compound; symmetry; theory; remark; d ln M/d ln V
LiO4SiV; P4122; ML-r2SCAN+U; -; 0.21
As2Cr2Sr; I4/mmm; ML-r²SCAN; -; 0.59
NiCoRhIr; Pmmm; ML-r²SCAN; -; 1.02
FeGe4; Amm2; ML-r²SCAN; -; 3.65
MnO2Te; R-3m; ML-r2SCAN+U; -; 0.17
B2NiTi; Pnma; ML-r²SCAN; -; 4.24
Ba2IrZn; R3m; ML-r²SCAN; -; -1.01
TiNi4Ge; C2/m; ML-r²SCAN; -; 5.38
Co6F3Ta2Ti3V3; P4mm; ML-r²SCAN; -; 1.64
CaCo3O12P4; P1; ML-r2SCAN+U; -; 0.01
GdO5Ti2; Pmmn; ML-r2SCAN+U; -; 0.09
AgFeMg2; P4/mmm; ML-r²SCAN; -; 0.62
Cu3O16P4Sb; Pm; ML-r2SCAN+U; -; 0.02
C3Dy2Mn17; R-3m; ML-r²SCAN; 4f moments left out; 1.10
CoLa2O6Sr; C2/m; ML-r2SCAN+U; -; 0.55
Br3Gd5O10S2; C2/m; ML-r²SCAN; -; 0.01
Mg2ZrNi; P4/nmm; ML-r²SCAN; -; 2.96
RuZnSn4; I4/mcm; ML-r²SCAN; -; 3.54
As2CuLa2O2V; P-4m2; ML-r²SCAN; -; 0.51
Ca3NiSi2; Pnma; ML-r²SCAN; -; 1.01
Ni4S6Zn; Cmcm; ML-r2SCAN+U; -; 1.93
Cu2O24P6TeTi3; P1; ML-r2SCAN+U; -; 0.02
AlLa2MnO6; P4/mmm; ML-r2SCAN+U; -; 0.31
N4Ni5O16; P-1; ML-r2SCAN+U; -; 0.12
Fe(SON)2; C2/m; ML-r2SCAN+rVV10; -; 0.05
Fe2MnPdO6; R3; ML-r2SCAN+U; -; 0.24
FeO5SiYb; P-1; ML-r²SCAN; -; 0.11
Ga5NbNi5Rh4Y; I4/mmm; ML-r²SCAN; -; 3.78
CuO6RuTa; Pc; ML-r2SCAN+U; -; 0.35
Ca3Co2Ga3; C2/m; ML-r²SCAN; -; 1.26